Note: every value here is a machine-learned estimate of the named method's result; none was calculated or measured. Some random noise has been added.

Question: For monolayer MoSe2 with Pt on the Mo sublattice sitting right next to Fe at a site normally held by Mo, what is the binding energy (neutral pair relative to its separate neutral parts, positive if bound) in ML-estimated HSE06? Answer: 1.08 eV.
The ML-estimated HSE06 data give the binding energy (cost of moving the two defects far apart, all species neutral) for the first-neighbour pair formed by one F atom in an interstitial position and the Se_N substitutional defect in bulk hexagonal BN as 4.3 eV.
For the Mg_Si substitutional defect at the interface of YPb2 on Si(111) (remark: an idealized interface), the segregation energy at the ML-estimated r2SCAN level of theory is -2.3 eV.
For substitutional Be on the Ge site sitting between the Er3Si5 (AlB2 type with ordered vacancies) film and the Ge(110) surface (remark: an idealized interface), the interface segregation energy (referenced to the dopant inside the semiconductor, negative if the best interface site attracts it) expected from ML-estimated r2SCAN is about -0.4 eV.
For a substitutional As atom located at the Si(110)/VSi2 boundary (remark: an idealized interface), the dopant segregation energy (best interface site relative to the semiconductor interior, negative if the interface is preferred) at the ML-estimated r2SCAN level of theory is about -0.9 eV.
Here the neutral-pair binding energy for the first-neighbour pair formed by Ba on the Si sublattice and Cd substituting for Si in ZrSiO4 (I41/amd) is given by ML-estimated HSE06 as about 0.58 eV.
With ML-estimated HSE06, the pair stabilization energy (energy saved by combining two neutral defects into a neutral complex) for the Na_Ge substitutional defect with Co at an interstitial site as its nearest neighbour in rutile GeO2 is 6.3 eV.
Q: What is the ML-estimated r2SCAN relaxed film-substrate work of separation for Cr(110) bonded to rutile-type TiO2(100) with 7.4 atoms/nm² of F in between (remark: not checked against measurements)? A: 1.42 J/m2.
The ML-estimated r2SCAN+rVV10 functional places the relaxed work of separation (cost per unit area of detaching the film, with the impurity on the more favourable face) for the Pt3Sn(111)/thortveitite-type Y2Si2O7(110) boundary decorated with 2.5 atoms of Cr per square nanometre (remark: this method failed a lab check: a work of adhesion's change between two substrates) at about 1.7 J/m2.
In this work, the best-site segregation energy for an interface between ZrNi3 (relaxed from COD 1523228) and Si(001) containing substitutional In (remark: an idealized interface) at the ML-estimated r2SCAN level is -1.2 eV.
ML-estimated HSE06 | a vacancy with four Sn on neighbouring lattice sites in Si after capturing Zr at an interstitial site (remark: all defects neutral) | incremental interstitial binding energy | 1.4 eV
